In0.0625Al0.9375As/In0.3125Al0.6875As on GaP(001) by ML-HSE06 with spin–orbit coupling (remark: this method failed a lab check) → Ec(In0.3125Al0.6875As) - Ec(In0.0625Al0.9375As) -0.01 eV
interface of In0.8125Al0.1875As with AlAs0.4375Sb0.5625, pseudomorphic on GaSb(110) by ML-HSE06 with spin–orbit coupling (remark: this method failed a lab check) → Ec(AlAs0.4375Sb0.5625) - Ec(In0.8125Al0.1875As) 1.05 eV
interface of Al0.8125Ga0.1875P0.8125Sb0.1875 with Al0.6875Ga0.3125As0.4375P0.5625, pseudomorphic on AlAs0.4375P0.5625(001) by ML-HSE06 with spin–orbit coupling (remark: this method failed a lab check) → Ec(Al0.6875Ga0.3125As0.4375P0.5625) - Ec(Al0.8125Ga0.1875P0.8125Sb0.1875) 0.15 eV
AlAs0.8125P0.1875/Al0.375Ga0.625As on In0.375Al0.625As(001) by ML-HSE06 with spin–orbit coupling (remark: this method failed a lab check) → Ec(Al0.375Ga0.625As) - Ec(AlAs0.8125P0.1875) 0.14 eV
In0.5Ga0.5As/AlAs0.4375Sb0.5625 on In0.375Al0.625As(001) by ML-HSE06 with spin–orbit coupling (remark: this method failed a lab check) → Ec(AlAs0.4375Sb0.5625) - Ec(In0.5Ga0.5As) 0.78 eV
interface of ZnS0.5Te0.5 with Hg0.5625Cd0.4375S0.4375Se0.5625, pseudomorphic on InP(001) by ML-HSE06 with spin–orbit coupling (remark: this method failed a lab check) → Ec(Hg0.5625Cd0.4375S0.4375Se0.5625) - Ec(ZnS0.5Te0.5) -1.58 eV
interface of In0.4375Ga0.5625P with Ge, pseudomorphic on GaAs(001) by ML-HSE06 with spin–orbit coupling (remark: this method failed a lab check) → Ec(Ge) - Ec(In0.4375Ga0.5625P) -0.22 eV
interface of In0.6875Al0.25Ga0.0625P with In0.3125Ga0.6875As0.125P0.8125Sb0.0625, pseudomorphic on InP(001) by ML-HSE06 with spin–orbit coupling (remark: this method failed a lab check) → Ec(In0.3125Ga0.6875As0.125P0.8125Sb0.0625) - Ec(In0.6875Al0.25Ga0.0625P) -0.19 eV
Al0.5625Ga0.4375As0.0625Sb0.9375/Zn0.5Mg0.5Se0.125S0.875 on InAs(110) by ML-HSE06 with spin–orbit coupling (remark: this method failed a lab check) → Ec(Zn0.5Mg0.5Se0.125S0.875) - Ec(Al0.5625Ga0.4375As0.0625Sb0.9375) -0.63 eV
Si0.53125Ge0.46875/Si0.5Ge0.5 on Si0.25Ge0.75(001) by ML-HSE06 with spin–orbit coupling (remark: this method failed a lab check) → Ec(Si0.5Ge0.5) - Ec(Si0.53125Ge0.46875) 0.03 eV
interface of CdSe with InAs, pseudomorphic on MgSe(001) by ML-HSE06 with spin–orbit coupling (remark: this method failed a lab check) → Ec(InAs) - Ec(CdSe) -0.16 eV
interface of Si0.3125Ge0.6875 with Si0.75Ge0.21875Sn0.03125, pseudomorphic on GaAs(001) by ML-HSE06 with spin–orbit coupling (remark: this method failed a lab check) → Ec(Si0.75Ge0.21875Sn0.03125) - Ec(Si0.3125Ge0.6875) -0.37 eV